Formula  Symmetry  Functional  me* [m₀]
CrH2P3As10·2H2O  P2/c  ML-r2SCAN+U+rVV10  2.0
Tm3Al2Ga3O12  Cmc21  ML-HSE06 with spin-orbit coupling where it matters, over all directions  0.4